Estimated by a model fitted to DFT

Crystal, Space group, System, Theory, Remark, Result
cubic CaF2 (calcium fluoride), Fm-3m, Mn–Be complex (Mn_Ca–Be_i), estimated HSE, shallow levels aren't counted, (+/2+) double donor level below the conduction band 3.98 eV
HfO2, Pca21, Mg on Hf's site next to W on Hf's site, ML-predicted HSE, -, complex binding energy (positive if bound) for Mg_Hf (q = -2) + W_Hf (q = 0) → (Mg_Hf-W_Hf) (q = -2) 0.09 eV
wurtzite GaN, P63mc, vacancy of N next to interstitial K, ML-predicted HSE, -, complex binding energy (positive if bound) for neutral defects 1.35 eV
Ge (germanium), -, Cd–N complex (Cd_Ge–N_i), ML-HSE, -, complex binding energy (positive if bound) for Cd_Ge (q = -2) + N_i (q = +1) → (Cd_Ge-N_i) (q = -1) 1.07 eV
wurtzite ZnO, -, pair made of a substitutional B impurity at the Zn site and a substitutional C impurity at the O site, ML-predicted HSE, -, complex binding energy (positive if bound) for neutral defects 1.8 eV
AlN (aluminum nitride), -, "diffusion of interstitial S, q=+2", surrogate r²SCAN, -, migration barrier 1.69 eV
bixbyite scandia, -, Na incorporated on the Sc sublattice adjacent to Mg incorporated on the Sc sublattice, ML-estimated HSE, -, complex binding energy (positive if bound) for Mg_Sc (q = -1) + Na_Sc (q = 0) → (Mg_Sc-Na_Sc) (q = -1) 0.65 eV
θ-alumina, C2/m, P–Ti complex (PAl–TiAl), ML-estimated HSE, -, complex binding energy (positive if bound) for P_Al (q = 0) + Ti_Al (q = 0) → (P_Al-Ti_Al) (q = 0) 0.48 eV